Surrogate-model predictions

According to ML-estimated HSE06, Na on Ga's site next to interstitial H in β-Ga2O3 (remark: shallow levels aren't counted) has a thermodynamic +2/+1 level above the valence band of 0.3 eV.
At the surrogate HSE06 level, the Ba_B-Be_B pair in zinc-blende BAs (remark: shallow levels aren't counted) shows a thermodynamic -1/-2 level above the valence band of 1.55 eV.
According to ML-predicted HSE06, a complex of one Li atom in an interstitial position and Zn at a site normally held by Mo at nearest-neighbour separation in molybdenite (MoS2) (P63/mmc) (remark: shallow levels aren't counted) has a position of the 0/-1 level above the VBM of 0.15 eV.
According to ML-estimated HSE06, the Cd_Mg-Mn_Mg complex in rock-salt MgO (remark: shallow levels aren't counted) has a ε(+2/+1) referenced to the valence band edge of 1.51 eV.
According to surrogate HSE06, interstitial Cr next to interstitial Li in Si-I (remark: shallow levels aren't counted) has a E(+2/+1) − E_VBM of 0.63 eV.
At the estimated HSE06 level, one Ti atom in place of a host Al atom as a nearest neighbour of the Re-on-Al substitution in α-Al2O3 (R-3c) (remark: shallow levels aren't counted) shows a ε(+1/0) referenced to the valence band edge of 4.51 eV.
According to ML-HSE06, the N_O-Na_Zr pair in monoclinic ZrO2 (remark: shallow levels aren't counted) has a (+2/+1) level measured from the valence band maximum of 1.49 eV.
At the estimated HSE06 level, a complex of an interstitial Na atom and As substituting for Hf at nearest-neighbour separation in HfZrO4 (Pc) (an ordered alloy) (remark: shallow levels aren't counted) shows a location of ε(0/-2) above the valence band edge of 4.53 eV.
At the estimated HSE06 level, W on La's site next to interstitial C in hexagonal La2O3 (P-3m1) (remark: shallow levels aren't counted) shows a thermodynamic +3/+2 level above the valence band of 2.74 eV.
According to ML-estimated HSE06, the nearest-neighbour pair of the Zn_Ge substitutional defect and one Zn atom in place of a host Ge atom in quartz-type GeO2 (remark: shallow levels aren't counted) has a -2/-3 ionization level above the VBM of 3.78 eV.
According to ML-HSE06, Ta on Ga's site next to a vacancy of N in wurtzite GaN (remark: shallow levels aren't counted) has a transition level above valence band (+3/+2) of 1.43 eV.
At the estimated HSE06 level, the nearest-neighbour configuration of an extra Cl atom between lattice sites and substitutional N on the As site in zinc-blende GaAs (remark: shallow levels aren't counted) shows a ε(0/-1) − E_V of 0.79 eV.
According to surrogate HSE06, B substituting for Ca paired with the Ca vacancy in fluorite CaF2 (remark: shallow levels aren't counted) has a ε(-1/-3) − E_V of 8.31 eV.
At the surrogate HSE06 level, Cd on Si's site next to Cd on Si's site in orthorhombic Si2N2O (remark: shallow levels aren't counted) shows a -2/-3 level, VBM-referenced of 2.97 eV.
At the ML-HSE06 level, B in place of one La atom next to F substituting for O in rhombohedral perovskite LaAlO3 (remark: shallow levels aren't counted) shows a ε(-1/-3) above the valence band maximum of 5.12 eV.
According to estimated HSE06, Au on C's site next to Ga on Si's site in 4H-SiC (P63mc) (remark: shallow levels aren't counted) has a position of the +2/+1 level above the VBM of 0.05 eV.